formula & symmetry & theory & result \\
\hline
SrCa(O2)2 & P-1 & ML-r2SCAN & hole mass 2.7 m_e \\
Cs2RbVF6 & R-3m & ML-r²SCAN+U & hole mass 44 m_e \\
BaCaTe2O6 & Pnma & ML-r2SCAN & hole mass 2.1 m_e \\
bismuthyl nitrate & P1 & ML-r²SCAN+rVV10 & hole mass 3 m_e \\
Mn2V15Os5Pt6O48 & P2/c & ML-r²SCAN+U & hole mass 5 m_e \\
SrHf(PO4)2 & C2/m & ML-r2SCAN & hole mass 4 m_e \\
Bi2Lu4O9 & Pbam & ML-r2SCAN & hole mass 3 m_e \\
Ni2HTeO6 & R-3m & ML-r²SCAN+U & hole mass 4 m_e \\
La4MgH6Ru6O16 & R-3m & ML-r2SCAN & hole mass 6 m_e \\
BiAlSe & Pm & ML-r²SCAN+rVV10 & hole mass 0.5 m_e \\
Ba(VO3)2 & P21/c & ML-r2SCAN & hole mass 4 m_e \\
RaBe2H6 & C2/c & ML-r2SCAN & hole mass 1.3 m_e \\
Si8Ag4As7Se4O7 & P-1 & ML-r²SCAN+rVV10 & hole mass 0.9 m_e \\
C3H4BN2Cl3 & P-1 & ML-r²SCAN+rVV10 & hole mass 7 m_e \\
AlVO2(OH)2 & C2/m & ML-r²SCAN+rVV10 & hole mass 6 m_e \\
gadolinium orthogallate & P63cm & ML-r²SCAN+rVV10, averaged at 300 K & mean hole mass 4 mₑ \\
TeSe3 & P3121 & ML-r2SCAN & hole mass 0.6 m_e \\
Ca3ZnSiO6 & Cmc21 & ML-r²SCAN+U & hole mass 3.2 m_e \\
rubidium iodate & Pnma & ML-r2SCAN & hole mass 2.9 m_e \\
NbIrS4 & Pmn21 & ML-r²SCAN+rVV10 & hole mass 1.8 m_e \\
Rb2CaCd2O4 & C2/m & ML-r2SCAN & hole mass 3 m_e \\
ZnSeS2 & Ama2 & ML-HSE06 with spin-orbit coupling where it matters, averaged at 300 K, over all directions & mean hole mass in HSE06 0.8 mₑ \\
RbSrBr3 & R-3 & ML-r²SCAN+rVV10 & hole mass 7 m_e \\
NiSc2O5 & C2/c & ML-r²SCAN+U & hole mass 4 m_e \\
BaGd2ZnS5 & I4/mcm & ML-r2SCAN & hole mass 0.8 m_e \\
SrScAlTiO6 & P21 & ML-r2SCAN & hole mass 3.1 m_e \\
RbTeCN & Pbcm & ML-r2SCAN & hole mass 1.3 m_e \\
Ba3Sr5MnSe7O24 & Cm & ML-r²SCAN+U & hole mass 21 m_e \\
Zn4O(AsO4)2 & P-1 & ML-r2SCAN & hole mass 4 m_e \\
BaY2Hf4S12 & C2/m & ML-r²SCAN+rVV10 & hole mass 1.0 m_e \\
C9H16Cl2NO8Pr & P-1 & ML-r²SCAN+rVV10 & hole mass 9 m_e \\
HfZrGeSe7 & Pm & ML-r²SCAN+rVV10 & hole mass 0.7 m_e \\